Neural-network predictions (not simulated directly):

Crystal & Space group & Functional & Energy of formation [eV/atom] \\
\hline
Na3TlRh2O6 & C2/m & ML-DFT (r2SCAN) & -1.30 \\